Source of all values: a machine-learned model estimating the named method's output, not calculations or measurements. Some random noise has been added.

The estimated r2SCAN+rVV10 result for the relaxed work of separation (impurity left on the energetically preferred surface) of the Cu(111)/ZrO2-ended cubic perovskite-type BaZrO3(001) boundary decorated with S at an areal density of 11.4 nm^-2 (remark: this method failed a lab check: a work of adhesion's change between two substrates) is about 0.63 J/m2.
According to estimated r2SCAN, the relaxed separation work for an overlayer of Cr(110) on Ti-ended Mn5Si3-type Ti5Si3(0001) with 9.1 S atoms per square nanometre at the buried interface (remark: not checked against measurements) equals about 2.34 J/m².
Estimated relaxed work of separation (impurity left on the energetically preferred surface) for the Mo(110)/LaOCl(001) (matlockite structure) boundary decorated with an amount of Ti equivalent to 1/2 ML (remark: not checked against measurements) (estimated r2SCAN): 0.6 J/m2.
The estimated r2SCAN result for the relaxed film-substrate work of separation of Cr(110) on orthorhombic perovskite-type YAlO3(001) with a sheet density of 1.2e15 Cr atoms per cm² where the two meet (remark: not checked against measurements) is 1.9 J/m².
Turning to Ru-ended RuSi(111) (caesium chloride structure) covered first with Cl at 1 monolayer coverage and then with Nb(110) (remark: not checked against measurements), the estimated r2SCAN relaxed film-substrate work of separation amounts to about 0.5 J/m2.
The estimated r2SCAN+rVV10 result for the relaxed work of separation of In(101) bonded to HfO2(100) (polar orthorhombic hafnia structure) with 10.5 atoms/nm² of F in between (remark: this method failed a lab check: a work of adhesion's change between two substrates) is 2.1 J/m².
